Output of a DFT surrogate for known or invented materials

formula & functional & interface energy [J/m²] \\
\hline
IrGa on N-terminated diamond(001) & ML-DFT-r2SCAN & 3.25 \\
ZrGe/β-Ga2O3(001) Schottky contact & ML-DFT-r2SCAN & -1.86 \\
ErGa3/4H-SiC(000-1) Schottky contact & ML-DFT-r2SCAN & 1.43 \\
Ta2AlC/GaAs(001) Schottky contact & ML-DFT-r2SCAN & 0.70 \\